Values estimated by a neural network for real and hypothetical materials (not simulated directly).

Cu3PS4 (Pmn21), Be on Cu's site | ML-r2SCAN with HSE06 band edges (remark: further charges may be stable) | donor level (+/0) above Ev: 1.8 eV
orthorhombic MnHg₃P₈F₄₈ (Ibam), temp. 300 K | ML-r2SCAN+U | isotopically pure κph: 0.5 W/m·K
K₂O-Nb₂O₅ glass (48 mol% Nb₂O₅, balance K₂O) | ML-r2SCAN with HSE06's shift (remark: a learned potential made the glass; this method failed a lab check) | estimated Eg (Tauc): 4.5 eV
a-SiO₂ with a ReTi overlayer | ML-r²SCAN (remark: a learned potential made the glass; this method failed a lab check) | gate electrode EWF: 3.8 eV
Cu₂CdSiS₄ (010)/silica (110) (I4̄2d) heterointerface | ML-r2SCAN+rVV10 with HSE06 band edges | valence band offset of Cu₂CdSiS₄ with respect to SiO₂: 3.6 eV
tetragonal Ti-Ni-Ir compound TiNi₂Ir (I422) | ML-r²SCAN | bulk modulus B: 240 GPa
Te₄₈Sb₄₂S₁₀ glass | ML-r2SCAN+rVV10 (remark: a learned potential made the glass) | ΔE_form: 0.0 eV per atom
monoclinic hafnium oxide (101̄) with a Ni₃Sn₄ (001) overlayer | ML-r2SCAN+rVV10 with HSE06 band edges (remark: this method failed a lab check) | electron injection barrier: 2.1 eV
orthorhombic GdBiSc₂O₆ (gadolinium bismuth scandium oxide) (Pmn2₁) | ML-HSE06, on the structure from r2SCAN | HSE06 electronic dielectric constant: 4.9
Mo(110) on RuB2(110) (ruthenium diboride structure) | ML-r2SCAN+rVV10 (remark: this method failed a lab check) | work of separation W_sep: 5.0 J m⁻²
Ga₂O₃-Al₂O₃-MgO glass (34.9 mol% Al₂O₃ and 16.5 mol% MgO, balance Ga₂O₃) | an ML model of a learned potential | volumetric mass density: 3.7 g/cm3
N-terminated diamond (001) contacted by ruthenium dioxide | ML-r²SCAN | interfacial energy: 1.9 J m⁻²
trigonal K₄Sn₂Se₅S₇ (P3̄m1) | ML-r2SCAN+rVV10, without spin-orbit coupling, over all directions | CBM effective mass: 0.4 m_e
Sn3Si13 (P1) | ML-r²SCAN (remark: without LO-TO splitting) | maximum zone-center phonon frequency (no LO-TO splitting): 489 1/cm
monoclinic Na₃FeTe₂O₉ (C2/m) | ML-r2SCAN+U | mh*: 1.8 m_e
orthorhombic CoY₂N₃ (cobalt yttrium nitride) (Immm), (001) surface plane | an ML model of the study of adsorption in HSE06+D4 (starting from r2SCAN's structures) | HSE06-D4 adsorption energy of CO: -1.4 eV
CrCo2Al5 (I4/mmm) | ML-r²SCAN | G-modulus: 101 GPa
monoclinic Be₂Ti₄O₉F₂ (C2/m), point defect O_F | ML-HSE06 (remark: further charges may be stable) | donor level (+/0) above Ev: 0.8 eV
ML palladium disulfide on a zirconium silicon selenide electrode | ML-r2SCAN+rVV10 | Wad (unrelaxed): 0.3 J m⁻²
rhombohedral BeCd₂Te₃ (beryllium cadmium telluride) (R3m) | ML-r²SCAN | formation energy from the elements: -0.5 eV per atom
amorphous Si47Al30Ca12B11 oxynitride with 29% N | ML-r2SCAN with HSE06's shift (remark: a learned potential made the glass; this method failed a lab check) | estimated Eg (Tauc): 5.5 eV
rhodium (001) on top of tetragonal zirconia-type zirconia (101) | ML-r2SCAN+rVV10 with HSE06 band edges | electron injection barrier: 2.3 eV
Hg0.625Zn0.375S/In0.0625Al0.5625Ga0.375As0.375Sb0.625 on GaP(001) | ML-HSE06 + spin-orbit coupling (remark: this method failed a lab check) | conduction band offset of In₀.₀₆₂₅Al₀.₅₆₂₅Ga₀.₃₇₅As₀.₃₇₅Sb₀.₆₂₅ with respect to Hg₀.₆₂₅Zn₀.₃₇₅S: 0.7 eV
orthorhombic PO₃Br (P2₁2₁2₁) | ML-r2SCAN and r2SCAN+rVV10 | electronic dielectric constant: 2.9
potassium fluoride (100)/cubic zinc sulfide (100) heterointerface, fit 2 | ML-r2SCAN+rVV10 with HSE06 band edges | valence band offset of KF with respect to ZnS: -3.7 eV
NaSnS2 (P-1) | ML-r²SCAN | G-modulus: 13 GPa
In (I4/mmm), dilute Zr solute | ML-r²SCAN | solution energy relative to the elemental solute: -0.5 eV
SiO₂-doped WO₃ glass (10 mol% SiO₂) | ML-r2SCAN+rVV10 (remark: a learned potential made the glass) | E: 39 GPa
HgZnTe2 (Pmn21), Te on Hg's site | ML-HSE06 (remark: further charges may be stable) | donor level (+/0) above Ev: 0.1 eV
Mg2GeO4 (Imma), Sb on Ge's site, in the growth that favours it most | ML-r2SCAN with HSE06 band edges (remark: further charges may be stable) | energy of defect formation with the Fermi level at the gap centre: -0.3 eV
tetragonal Cs₂ZnW₂O₈ (cesium zinc tungsten oxide) (P4̄) | ML-r2SCAN+rVV10 | G-modulus: 10 GPa
tetragonal Pm₂Hf₃P₃N₃O₁₂ (P4₁) | ML-r²SCAN (remark: 4f levels left out) | estimated band gap: 4.0 eV